# Approximate values from a learned model for known or invented materials

| Formula | Symmetry | Theory | First moment of the normalized phonon density of states [1/cm] |
|---|---|---|---|
| Pr2AgGaO6 | Cmm2 | ML-r²SCAN+U | 313 |
| BiCuFeHfO₆ | Pc | ML-r²SCAN+U | 313 |
| CdZn4S5 | P3m1 | ML-DFT-r2SCAN | 203 |
| Al₄CaS₇ | Pmn2₁ | ML-DFT-r2SCAN | 267 |
| Sr3Zr2B6O16 | P-1 | ML-DFT-r2SCAN | 527 |
| O₈PtRuTiZr | P1 | ML-DFT-r2SCAN | 380 |
| Ag₃B₇BrO₁₃ | F-43c | ML-DFT-r2SCAN | 586 |
| MgGa2TiO6 | Imma | ML-DFT-r2SCAN | 393 |
| V2RuPdGe2 | I-42d | ML-DFT-r2SCAN | 199 |
| CoNb₂O₁₀Ti₂ | P2₁/c | ML-r²SCAN+U | 383 |
| Ca10Sb4CO6 | C2/c | ML-r²SCAN+rVV10 | 246 |
| F₅PPb | Pbcm | ML-DFT-r2SCAN | 288 |